Within ML-r2SCAN+rVV10 with HSE06 band edges, CoPt (001) on InGaAs₂ (100) [zincblende (110)] (remark: this method failed a lab check) is found to have an electron barrier of 0.0 eV.

Within ML-r2SCAN+rVV10 with HSE06 band edges, Im-3m V(110) on P21 HfZrO4(001) [ferroelectric hafnia (100)] (remark: this method failed a lab check) is found to have an electron barrier of 1.2 eV.

Within ML-r2SCAN+rVV10 with HSE06 band edges, LaPt₂ (111) on PbZn₂Bi₂ (0001) [P-3m1] (remark: this method failed a lab check) is found to have an electron barrier of 0.0 eV.

TaSb₂ (001) on PbTi₃O₇ (001), fit 2 was studied in ML-r2SCAN+rVV10 with HSE06 band edges (remark: this method failed a lab check), where its electron barrier equals 0.6 eV.

Within ML-r2SCAN+rVV10 with HSE06 band edges, P-6m2 WC(10-11) on P21/m ZrSe3(001) (remark: this method failed a lab check) is found to have an electron barrier of 0.1 eV.

Within ML-r2SCAN+rVV10 with HSE06 band edges, hexagonal C (0001) on CaAgAs (10-10) (remark: this method failed a lab check) is found to have an electron barrier of 0.3 eV.

Within ML-r2SCAN+rVV10 with HSE06 band edges, Mo₂N (001) on BeS (100) (remark: this method failed a lab check) is found to have an electron barrier of 1.7 eV.

Within ML-r2SCAN+rVV10 with HSE06 band edges, Al (110) on LiO (10-12) (remark: this method failed a lab check) is found to have an electron barrier of 1.4 eV.

Within ML-r2SCAN+rVV10 with HSE06 band edges, Pm-3m TmMg(110) on Fm-3m HgF2(111) (remark: this method failed a lab check; 4f levels left out) is found to have an electron barrier of -0.3 eV.

Within ML-r2SCAN+rVV10 with HSE06 band edges, Pt₂B (0001) on SrZnO₂ (001) (remark: this method failed a lab check) is found to have an electron barrier of 1.1 eV.

P6/mmm TaB2(10-11) on R-3c TeO3(01-12) was studied in ML-r2SCAN+rVV10 with HSE06 band edges (remark: this method failed a lab check), where its electron barrier equals -0.1 eV.

Within ML-r2SCAN+rVV10 with HSE06 band edges, YSe (100) on Sm₂O₂S (01-11) (remark: this method failed a lab check; 4f levels left out) is found to have an electron barrier of 0.5 eV.

Within ML-r2SCAN+rVV10 with HSE06 band edges, ZrH₂ (101) on cubic SrZrO₃ (110) (remark: this method failed a lab check) is found to have an electron barrier of 0.6 eV.

VIr₃ (110) on Pd₃P₂S₈ (0001) was studied in ML-r2SCAN+rVV10 with HSE06 band edges (remark: this method failed a lab check), where its electron barrier equals 1.0 eV.

R-3m PdCoO2(01-12) on R-3m Sb2Te3(0001) was studied in ML-r2SCAN+rVV10 with HSE06 band edges (remark: this method failed a lab check), where its electron barrier equals -0.1 eV.

Within ML-r2SCAN+rVV10 with HSE06 band edges, V₂AlC (0001) on GeSb₂Te₄ (0001) (remark: this method failed a lab check) is found to have an electron barrier of -0.1 eV.